The material of interest, Mo5Si0.99P2.01, has an ML-estimated Debye temperature θ_D of 540 K.
The room-temperature ML-estimated Debye temperature Θ_D for NdFeIO0.97F0.03 is approximately 205 K.
// As12Ru4Tb: ML-estimated Debye temperature is 370 K
At room temperature, Cu6H3Br2NO2 has an ML-estimated Debye temperature of 208 K.
This thesis concerns GaMo (Im-3m, #229), which has an ML-estimated Debye θ of 274 K.
This thesis concerns CaSb2As [P-1, #2], which has an ML-estimated Debye characteristic temperature of 180 K.
Short answer: ML-estimated Debye temperature of TaGeRu is 280 K.
ML-estimated Debye temperature Θ_D of Bi10O21Pb6 at 300 K: 181 K
Inset: LaSr0.7Ba0.3NiO4; ML-estimated Debye θ = 393 K.
The ML-estimated Debye θ exhibited by YRh3Si2 is 510 K.
The ML-estimated Debye temperature of SrAl0.79Ga0.21In equals 295 kelvin.
Does anyone have the ML-estimated Debye temperature θ_D of Ca6Cd6Re9Bi4Sb15 handy?
It's 222 kelvin.